Estimated by a model fitted to DFT

{"compound": "Fe(100) [Im3̄m] on top of SrMg₂As₂(101̄1) [P3̄m1]", "method": "estimated r2SCAN+rVV10", "remark": "this method failed a lab check: work of separation", "work of separation [J/m²]": 1.25}
{"compound": "TiSb₂(101) [I4/mcm] on top of Pd₄Se(100) [P4̄2₁c]", "method": "estimated r2SCAN+rVV10", "work of separation [J/m²]": 3.23}
{"compound": "GaSb(110) [F4̄3m] on top of SiB₃(010) [Imma]", "method": "estimated r2SCAN+rVV10", "work of separation [J/m²]": 1.76}
{"compound": "TbTe(100) [Fm3̄m] on top of YSe(100) [Fm3̄m]", "method": "estimated r2SCAN+rVV10", "work of separation [J/m²]": 0.56}